A fitted model's guesses for real and hypothetical materials:

ML-r2SCAN+rVV10 run on Fe2PdNb4Se12 (101) (No. 5) finished: E_surf = 0.42 J m-2
ML-DFT (r2SCAN) run on cesium metatitanate (No. 2) finished: incompressibility = 30.5 GPa